Machine-learning estimates, not calculations

When As on Hf's site next to Nb on Hf's site in monoclinic HfO2 in P21/c is calculated with ML-HSE06, the pairing energy (isolated defects minus complex) for neutral pair from neutral constituents is 1.14 eV. We ran estimated HSE06 on Pd on Si's site next to interstitial Li in diamond cubic Si in Fd-3m and found that its pairing energy (isolated defects minus complex) for (Pd(Si)–Li(i))[0] from Pd(Si)[1−] + Li(i)[1+] is 0.68 eV.